monoclinic Li₃PaS₄ (0 1 0) surface in P2/c by ML-r2SCAN meta-GGA -> IP 6.1 eV
tetragonal Ba₄Bi₂S (1 0 1) surface in I4/mmm by ML-r2SCAN+rVV10 -> IP 2.6 eV
orthorhombic Y₂Te₃ (1 0 0) surface in Pnma by ML-r2SCAN meta-GGA -> IP 5.4 eV
CaMnO2Br in C2/m, (100) surface by ML-r2SCAN+U -> IP 6.4 eV
monoclinic La₇AsN₈ (1 0 6) surface in P2/m by ML-r2SCAN+rVV10 -> IP 2.8 eV
orthorhombic PtSiS (0 1 0) surface in Pca2₁ by ML-r2SCAN+rVV10 -> IP 6.0 eV
monoclinic ordered K₀.₅Li₀.₅S (1 0 0) surface in P2₁/c by ML-r2SCAN+rVV10 -> IP 3.9 eV
W4SiO8 in F-43m, (100) surface by ML-r2SCAN meta-GGA -> IP 4.4 eV
monoclinic Yb₃DyO₆ (0 1 0) surface in C2/c by ML-r2SCAN meta-GGA (remark: 4f levels left out) -> IP 4.9 eV
LiHf2N3 in Fddd, (010) surface by ML-r2SCAN meta-GGA -> IP 4.3 eV
orthorhombic AgYO₂ (1 1 0) surface in Pca2₁ by ML-r2SCAN+rVV10 -> IP 4.9 eV
triclinic NaCa₆H₉Br₃Cl (0 0 1) surface in P-1 by ML-r2SCAN meta-GGA -> IP 5.8 eV